Values estimated by a neural network for possibly hypothetical materials

When Pd4O10Se3 in P222_1 is calculated with ML-hybrid DFT (HSE06), the predicted bandgap is 2.2 eV.
When a ZrN(100) contact to ML PdS2 is calculated with ML-r²SCAN+rVV10, the rigid work of separation is 2.8 J m⁻².
We ran ML-hybrid DFT (HSE06) on Br on the O site (Br(O)) in bodieite (Bi2SO10Te2) (remark: further charges may be stable) and found that its E(+1/0) - E_VBM is 3.1 eV.
When the (110) surface of Mg4P6N12S in I-43m (from the bulk band edges) is calculated with ML-hybrid DFT (HSE06), the VBM depth below vacuum is 7.6 eV.
When Be3Bi2Br12 in Amm2 is calculated with ML-rev-vdW-DF2, the formation energy is -0.8 eV/atom.
When Al0.62Zr0.38O1.69 glass is calculated with ML-r²SCAN+rVV10 (remark: a learned potential made the glass), the mass per unit volume is 4.2 g cm⁻³.
When Na6SeS5 in P321 is calculated with ML-r²SCAN+rVV10, the CBM effective mass is 0.5 m_0.
We ran ML-DFT (r2SCAN) on the Ga5Ir2Zn(110) surface in Immm and found that its workfunction is 4.2 eV.
We ran ML-DFT (r2SCAN) on Pt4Eu2Ge3Sb in P4mm and found that its formation energy is -0.9 eV/atom.
When the (010) surface of Ca2Mg2Se2SO in P21/c (from the bulk band edges) is calculated with ML-DFT (r2SCAN), the VBM depth below vacuum is 5.0 eV.
We ran an ML model of a dielectric-dependent hybrid + spin-orbit coupling on β-Al0.75In0.25GaO3/β-(Al0.375Ga0.625)2O3, pseudomorphic on β-Y2O3(−201) (remark: this method failed a lab check) and found that its valence band offset of β-Al0.75In0.25GaO3 with respect to β-Al0.75Ga1.25O3 is 0.1 eV.
We ran ML-DFT (r2SCAN) on the (401) surface of Y4Sc2O9 in C2/m and found that its surface formation energy is 1.1 J m⁻².